Estimated by a model fitted to DFT

α-quartz GeO2, S–Li defect pair (S_{O}–Li_{i}) by ML-estimated HSE06 -> binding energy (positive means attraction) for (S_{O}–Li_{i})^•• formed from S_{O}^• + Li_{i}^• -0.57 eV
zinc-blende SiGe, Pt–Fe defect pair (Pt_{Si}–Fe_{i}), atomically ordered alloy by ML-predicted HSE06 (remark: shallow levels aren't counted) -> (+/0) donor level above the valence band 0.29 eV
wurtzite GaN (space group P63mc), La–Cr defect pair (La_{Ga}–Cr_{i}) by estimated HSE06 (remark: shallow levels aren't counted) -> (+/0) donor level above the valence band 2.74 eV
zinc-blende BAs, interstitial Be (Be_{i}) diffusion, q = +2 by estimated HSE06 -> migration barrier 0.97 eV
alpha-Al2O3, Li–Y defect pair (Li_{Al}–Y_{Al}) by ML-HSE06 -> binding energy (positive means attraction) for (Li_{Al}–Y_{Al})^• formed from Li_{Al}^• + Y_{Al}^× 0.77 eV
tetragonal ZrO2, interstitial Ru (Ru_{i}) diffusion, q = +2 by estimated r2SCAN -> migration barrier 2.68 eV
diamond cubic Si (space group Fd-3m), Ga–Mg defect pair (Ga_{Si}–Mg_{Si}) by surrogate HSE06 (remark: shallow levels aren't counted) -> acceptor ionization energy (0/−) 0.44 eV
W (space group Im-3m), Sc migration by the vacancy mechanism, bcc, on W's site, paired with a vacancy of W by ML-predicted r2SCAN -> migration barrier 1.97 eV
ZB GaAs, C–Ni defect pair (C_{As}–Ni_{i}) by estimated HSE06 -> binding energy (positive means attraction) for (C_{As}–Ni_{i})′ formed from C_{As}′ + Ni_{i}^× 0.24 eV
quartz (SiO2) (space group P3221), S–F defect pair (S_{O}–F_{i}) by ML-estimated HSE06 (remark: shallow levels aren't counted) -> (2+/+) double donor level above the valence band 0.43 eV
zincite (ZnO), Y–vacancy defect pair (Y_{Zn}–V_{Zn}) by ML-estimated HSE06 (remark: shallow levels aren't counted) -> (+/0) donor level above the valence band 0.33 eV
BN (space group F-43m), P on B's site next to interstitial Na by ML-estimated HSE06 (remark: shallow levels aren't counted) -> (+/−) transition level below the conduction band 0.98 eV